Neural-network predictions for real and hypothetical materials (not calculations):

At the ML-HSE06 level, a-AlTaOxNy (Al:Ta = 69:31, O:N = 66:34) (remark: a learned potential made the glass) shows a predicted electronic band gap taking tail states into account of 3.63 eV.

At the ML-r2SCAN level, a dilute Ba solute in Zn [Pm-3n] shows a solution energy relative to the elemental solute of 2.16 eV.